Surrogate-model predictions for materials that may not exist (not first-principles results)

Compound  Method  Remark  Electron barrier [eV]
AuIn2(111)/1L-PtS2 junction  ML-r2SCAN+rVV10 with HSE06 band edges  this method failed a lab check  0.81
monolayer MoTe2 on HfTe2  ML-r2SCAN+rVV10 with HSE06 band edges  this method failed a lab check  1.10
Cu3Au(111)/1L-PdSe2 junction  ML-r2SCAN+rVV10 with HSE06 band edges  this method failed a lab check  0.86
monolayer HfSe2 on Al(111)  ML-r2SCAN+rVV10 with HSE06 band edges  this method failed a lab check  0.21